Approximate values from a learned model for materials that may not exist (not calculations)

RuCuZn<sub>6</sub> (C2/m) was studied in ML-r2SCAN (remark: without LO-TO splitting), where its top zone-centre optical mode equals 243 cm^-1.

TlIn26P27 (F-43m) was studied in ML-r²SCAN+rVV10 (remark: without LO-TO splitting), where its top zone-centre optical mode equals 349 cm^-1.

Within ML-HSE06+D3, erbium gallium garnet (Er<sub>3</sub>Ga<sub>5</sub>O<sub>12</sub>) (remark: without LO-TO splitting) is found to have a top zone-centre optical mode of 775 cm^-1.

Within ML-r²SCAN+U, Ga<sub>2</sub>AlV<sub>3</sub>O<sub>12</sub> (C2/m) (remark: without LO-TO splitting) is found to have a top zone-centre optical mode of 976 cm^-1.

Re<sub>9</sub>Ni<sub>7</sub>Ge<sub>3</sub>Rh<sub>12</sub> (P4/mbm) was studied in ML-r2SCAN (remark: without LO-TO splitting), where its top zone-centre optical mode equals 291 cm^-1.

Tl<sub>4</sub>Zn<sub>3</sub>CdF<sub>12</sub> (Cmc2<sub>1</sub>) was studied in ML-r2SCAN (remark: without LO-TO splitting), where its top zone-centre optical mode equals 475 cm^-1.

Sc<sub>4</sub>In<sub>2</sub>Ge<sub>3</sub>Te<sub>4</sub>O<sub>8</sub> (P-1) was studied in ML-r²SCAN+rVV10 (remark: without LO-TO splitting), where its top zone-centre optical mode equals 680 cm^-1.

Within ML-r2SCAN, NiCuSb (P4/nmm) (remark: without LO-TO splitting) is found to have a top zone-centre optical mode of 228 cm^-1.

Se<sub>4</sub>H<sub>4</sub>BrTa<sub>2</sub>NaO<sub>3</sub> (C2/c) was studied in ML-r²SCAN+rVV10 (remark: without LO-TO splitting), where its top zone-centre optical mode equals 3307 cm^-1.

Within ML-r2SCAN, Na2Cu3Pb4O12 (P-1) (remark: without LO-TO splitting) is found to have a top zone-centre optical mode of 589 cm^-1.

Within ML-r²SCAN+rVV10, Ag<sub>4</sub>TeSe<sub>5</sub> (P1) (remark: without LO-TO splitting) is found to have a top zone-centre optical mode of 224 cm^-1.

CaNbVO<sub>6</sub> (C2/m) was studied in ML-r2SCAN (remark: without LO-TO splitting), where its top zone-centre optical mode equals 897 cm^-1.